Surrogate-model predictions

InGaAs2, W(i) carrying total charge +1, ordered zinc-blende by ML-predicted r2SCAN -> rate-limiting migration barrier 0.73 eV
AlAs (space group F-43m), interstitial Sb atoms in the 0 charge state, zinc-blende by ML-predicted HSE06 -> kinetic barrier to long-range diffusion 0.95 eV
GaN (space group P63mc), Se_N + V_N complex, q = +2, wurtzite by estimated HSE06 -> hopping barrier for long-range diffusion 4.38 eV
MgO (space group Fm-3m), vacancy-mediated As_Mg (V_Mg partner) carrying total charge -1, rock-salt by ML-estimated r2SCAN -> diffusion barrier 2.57 eV
4H-SiC, Hf_int in charge state +1 by ML-predicted HSE06 -> migration barrier 2.12 eV
Ga2O3 (space group C2/m), interstitial Mn atom in charge state +1, β-phase by surrogate r2SCAN -> hopping barrier for long-range diffusion 0.29 eV
rhombohedral LiTaO3, interstitially diffusing Mn with charge +2 by estimated r2SCAN -> hopping barrier for long-range diffusion 1.46 eV
Y3Al5O12, Be atom at an interstitial site in charge state +2, garnet by estimated r2SCAN -> migration barrier 0.86 eV
ZnTe (space group F-43m), hafnium hopping via vacancies, zinc-blende, on Zn's site, paired with a vacancy of Zn, charge 0 by surrogate r2SCAN -> migration barrier 1.48 eV
HfO2 (space group P21/c), interstitial nitrogen diffusion, monoclinic, charge +3 by ML-estimated r2SCAN -> kinetic barrier to long-range diffusion 1.91 eV
rutile SnO2, N(i)^-1 by ML-r2SCAN -> rate-limiting migration barrier 1.52 eV
α-quartz SiO2, +4 state of Zr(i) by ML-estimated r2SCAN -> activation energy for migration 1.1 eV